A fitted model's guesses (not first-principles results).

* a-Y$_{0.72}$Al$_{0.13}$Sr$_{0.08}$Zr$_{0.07}$O$_{0.642}$N$_{0.569}$: ML-r2SCAN+rVV10 (remark: a learned potential made the glass) tensile modulus 104 GPa
* AlSiSe$_3$ [P-31m, #162], point defect Sb$_{Se}$: ML-HSE06 (remark: further charges may be stable) (0/-1) defect level above the top of the valence band 1.51 eV
* RbScPo$_2$ [P6$_3$/mmc, #194]: ML-r2SCAN+rVV10 m$_h$* 0.41 m0
* Rh with Zn in solid solution (900 K): ML-r2SCAN ΔG$_{seg}$ at grain boundaries -0.24 eV
* LiCa2FeO2 [P42/mnm]: ML-r2SCAN, with HSE06's ε∞ static k value 14.8
* CaCuGa6 [P4/mmm]: ML-r2SCAN compression modulus 72 GPa
* CdIn$_4$Sb$_4$Se [R3m, #160], absolute temperature 300 K: ML-r2SCAN+rVV10 isotopically pure lattice thermal conductivity 6.6 W m-1 K-1
* cubic Mo$_3$Ge(100) deposited on orthorhombic ScAlN$_2$(110) [wurtzite (10-10)]: ML-r2SCAN+rVV10 (remark: this method failed a lab check) ideal work of separation 2.73 J m-2
* PrScIn6 [P-6m2]: ML-r2SCAN compression modulus 60 GPa
* O-terminated diamond(110) with a Mg overlayer: ML-r2SCAN with HSE06 band edges (remark: this method failed a lab check) n-type Schottky barrier height 3.85 eV
* CsScW$_2$O$_8$ [C2/m, #12]: ML-r2SCAN optical dielectric constant calculated with r2SCAN 3.36
* Lu$_4$GeTe$_4$S$_4$ [F-43m, #216]: ML-r2SCAN+U (remark: without LO-TO splitting) highest Γ-point phonon frequency 318 1/cm
* LuZrMnB$_6$ [P6mm, #183]: ML-r2SCAN compression modulus 211 GPa
* Hf10Sc5Nb3Cr2 [P-3m1]: ML-r2SCAN predicted bandgap 0.00 eV
* Au with Na in solid solution (450 K): ML-r2SCAN ΔG$_{seg}$ at grain boundaries -0.26 eV
* single-layer α-In$_2$Se$_3$ (tetrahedral In down) in contact with WSi$_2$(110): ML-r2SCAN+rVV10 with HSE06 band edges (remark: this method failed a lab check) n-type Schottky barrier height 0.15 eV
* SnSe(100) (Pnma)/cubic CdTe(111)B junction: ML-r2SCAN+rVV10 with HSE06 band edges barrier height for holes going from SnSe to CdTe 0.14 eV
* ordered CuTe$_{0.5}$Se$_{1.5}$ [Cc, #9]: ML-r2SCAN and r2SCAN+rVV10 static k value 18.2
* K2Ti(BO3)2 [R-3m], (01-12) surface: ML-r2SCAN surface energy γ 0.52 J m-2
* V$_2$Te [P4/nmm, #129]: ML-PBEsol+SOC room-temperature resistivity 187 uOhm cm
* ordered Ga$_{0.875}$Al$_{0.125}$As [F-43m, #216], point defect Cu$_{i}$, growth conditions giving the lowest defect formation energy: ML-r2SCAN with HSE06 band edges (remark: further charges may be stable) defect formation energy at mid-gap 1.51 eV
* YZr$_{14}$In$_2$Si$_8$Pt$_7$ [Imm2, #44]: ML-r2SCAN ω$_p$ 2.01 eV
* bismuth scandium oxide [Pcca, #54]: ML-r2SCANh (remark: without LO-TO splitting) highest Γ-point phonon frequency 706 1/cm
* (10-14) Li$_2$MgC$_2$N$_4$ surface [R-3m, #166], from the bulk band edges: ML-r2SCAN VBM depth below vacuum 5.48 eV
* Pb(001)/AlF$_3$(10−10) interface: ML-r2SCAN+rVV10 (remark: this method failed a lab check) ideal work of separation 0.19 J m-2
* Ra3Ge2B6O16 [P-1], B and Ge on each other's sites, charge: 0: ML-r2SCAN defect formation energy E$_{form}$ of a closely spaced antisite pair 0.86 eV
* AgInTeSe [Cc], N on Se's site: ML-DD-RSH-CAM (remark: further charges may be stable) (0/-1) defect level above the top of the valence band 0.10 eV
* O-terminated diamond(110) with a Cr$_3$Ge overlayer: ML-r2SCAN interface energy -1.46 J m-2
* K$_2$(N$_3$)I [P4/mbm, #127]: ML-r2SCAN and r2SCAN+rVV10 optical permittivity ε$_{opt}$ 2.79
* nickel(II) molybdate [Cmcm, #63], point defect Sc$_{O}$: ML-HSE06 (remark: further charges may be stable) (0/-1) defect level above the top of the valence band 3.72 eV
* Ta2Ni on ZnS(001): ML-r2SCAN with HSE06 band edges (remark: this method failed a lab check) n-type Schottky barrier height 1.20 eV
* Ta$_3$Cu$_2$N [P4$_1$32, #213]: ML-HSE06 predicted bandgap 0.00 eV